Properties predicted by machine learning for possibly hypothetical materials:

[ML-r2SCAN] Mn2Pd3Sn intermetallic (C2/m): interband ε2 (1 eV) = 36.0
[ML-r2SCAN] Ba5In6CoPd2 intermetallic (P4/mmm): longitudinal sound speed = 3.03 km/s
[ML-r²SCAN+U+rVV10 shifted to the HSE06 gap] Fr2Ca3Fe4Ge6Cl32 (P-3m1): refractive index at 589 nm (across c) = 1.98
[ML-r2SCAN] Sr2RhIrIn4 (Amm2): permittivity at 633 nm (ε1) = -4.1
[ML-r2SCAN] Ba2Y2Ge4O13 (C2/c): r2SCAN gap without the coupling = 4.40 eV
[ML-r2SCAN] ZrCu2Zn9 (I41/amd): daylight through a 10 nm film = 16.5 %
[ML-r²SCAN+rVV10] Sr2Cu3Bi4 intermetallic (Fmmm): permittivity at 633 nm (ε2) = 22.4
[ML-r2SCAN] Ba3(BO3)2 (C2/m): hydrostatic bulk modulus = 59 GPa
[ML-HSE06] Cs2NaSmBr6 (C2/m): reflectance below the gap = 0.0676
[ML-r2SCAN] lutetium cadmium oxide Lu2CdO4 (Pnma), (100) surface plane: filled surface states above valence top = 0.212 eV
[ML-r2SCAN] niobium germanide Nb2Ge3 (Cmcm), V_Nb^{×}, Nb-rich: unrelaxed formation energy = 2.46 eV
[ML-r²SCAN+U] zirconium vanadium oxide ZrV4O12 (R-3): volume = 16.4 Å³ per atom
[ML-r2SCAN] strontium gallium oxide SrGa2O4 (Pnma), (100) surface plane: filled surface states above valence top = 0.344 eV
[ML-r2SCAN] Sr2PdPt4Au3 intermetallic (P-4m2): interband ε2 (1.5 eV) = 25.2
[ML-r2SCAN] rhodium cobalt arsenide Rh2CoAs (F-43m): net moment = 0.637 μB per atom
[ML-r²SCAN+U] Ba2Sr2Cu3NiF16 (P212121), at 300 K: median free path (heat carriers) = 11.3 nm